Values estimated by a neural network for possibly hypothetical materials:

ML-r²SCAN run on strontium silver sulfide SrAg₂S₂ in P3̄m1, (011̄4) face, from the bulk band edges finished: VBM depth below vacuum = 4.83 eV
ML-HSE run on Mn3WN4 in I4/m, (321) surface, from the bulk band edges finished: VBM depth below vacuum = 4.68 eV
ML-HSE run on Rb2OsCl6 in C2/m, (11-1) surface, from the bulk band edges finished: VBM depth below vacuum = 6.40 eV
ML-HSE run on rubidium platinum selenide RbPt₂Se₃ in R3̄m, (101̄4) face, from the bulk band edges finished: VBM depth below vacuum = 5.30 eV
ML-r2SCAN+rVV10 run on CsY2AsTe2 in P-3m1, (10-12) surface, from the bulk band edges finished: VBM depth below vacuum = 4.08 eV
ML-HSE run on MnHfTa2O8 in Cmmm, (130) surface, from the bulk band edges finished: VBM depth below vacuum = 6.74 eV
ML-r²SCAN run on lithium praseodymium tantalum oxide LiPr₂TaO₆ in P2₁/c, (100) face, from the bulk band edges (remark: 4f levels left out) finished: VBM depth below vacuum = 5.92 eV
ML-HSE run on copper indium selenide CuIn₃Se₅ in P1, (001) face, from the bulk band edges finished: VBM depth below vacuum = 5.86 eV
ML-HSE run on SnBiBTe₄(301) surface in P2₁, from the bulk band edges finished: VBM depth below vacuum = 4.94 eV
ML-r²SCAN run on lanthanum rhenium cadmium hydride LaReCdH₆ in F4̄3m, (100) face, from the bulk band edges finished: VBM depth below vacuum = 4.37 eV
ML-HSE run on CdCl2 in Fm-3m, (311) surface, from the bulk band edges finished: VBM depth below vacuum = 8.73 eV
ML-r2SCAN+rVV10 run on magnesium thallium mercury sulfide Mg₈Tl₂Hg₅S₁₂ in C2, (001) face, from the bulk band edges finished: VBM depth below vacuum = 5.25 eV
ML-r²SCAN run on PrOF(001) surface in P4/nmm, from the bulk band edges (remark: 4f levels left out) finished: VBM depth below vacuum = 7.04 eV
ML-r²SCAN run on Bi₂S₃O₁₂(010) surface in C2/c, from the bulk band edges finished: VBM depth below vacuum = 8.49 eV
ML-r²SCAN run on magnesium scandium hafnium oxide MgSc₂HfO₆ in R3, (022̄1) face, from the bulk band edges finished: VBM depth below vacuum = 6.70 eV
ML-r2SCAN+rVV10 run on cesium cadmium bromide Cs₄CdBr₆ in R3̄c, (112̄0) face, from the bulk band edges finished: VBM depth below vacuum = 5.70 eV